Calculated results with some random noise added

Compound, Space group, System, Method, Remark, Result
monoclinic ZrO₂, No. 14, F on the O site adjacent to Cl on the O site, approximate HSE06, -, binding energy (positive if they attract) (Cl_O(+1) + F_O(+1) → Cl_O–F_O(+2)) -0.11 eV
diamond (C), -, substitutional Sn adjacent to substitutional Ge, approximate HSE06, Ge_C–Sn_C(0) may not be converged, binding energy (positive if they attract) (between neutral defects) -3.43 eV
hcp Ru, -, Mn–vacancy pair moving on the Ru sublattice, approximate r²SCAN, -, migration barrier (in all three dimensions) 2.3 eV
m-HfO₂, -, Ta on the Hf site adjacent to Lu on the Hf site, approximate HSE06, -, transition level below conduction band (+1/0) 5.58 eV
zinc-blende GaSb, -, "Ti–vacancy pair moving on the Ga sublattice, 2- charge state", approximate r²SCAN, -, migration barrier (in all three dimensions) 1.4 eV
wurtzite GaN, P63mc, P on N's site next to interstitial H, approximate HSE06, -, transition level above valence band (+1/-1) 2.68 eV
rutile TiO2, P42/mnm, vacancy of O next to interstitial H, approximate HSE06, sensitive to the host's soft mode; the atom fills the vacancy, binding energy (positive if they attract) (between neutral defects) 0.75 eV
zinc-blende Si₀.₅Ge₀.₅, -, "Si vacancy adjacent to B on the Si site, an ordered alloy", approximate HSE06, B_Si–v_Si(+1) can rearrange into a lower defect; B_Si–v_Si can rearrange into a lower defect, transition level above valence band (+1/0) 0.3 eV
ordered Hf₀.₅Zr₀.₅O₂, No. 7, "Sc on the Hf site adjacent to Ga on the Hf site, an ordered alloy", approximate HSE06, Ga_Hf–Sc_Hf(-4) can rearrange into a lower defect; some electrons of Ga_Hf–Sc_Hf(-4) may be the host's own; the host may rearrange around Ga_Hf–Sc_Hf(-4); some electrons of Ga_Hf(-3) may be the host's own; the host may rearrange around Ga_Hf(-3), binding energy (positive if they attract) (Fermi level at the conduction band's bottom) -0.27 eV
4H-SiC, No. 186, Si on the C site adjacent to Mg on the Si site, approximate HSE06, Mg_Si–Si_C(+4) may not be converged, transition level above valence band (+4/+3) 0.62 eV
alpha-Al₂O₃, No. 167, Zn on the Al site adjacent to Mg on the Al site, approximate HSE06, -, binding energy (positive if they attract) (between neutral defects) 0.38 eV
hexagonal La2O3, P-3m1, Hf on La's site next to Si on La's site, approximate HSE06, the host may rearrange around Hf_La–Si_La(0), binding energy (positive if they attract) (Hf_La(+1) + Si_La(-1) → Hf_La–Si_La(0)) 0.69 eV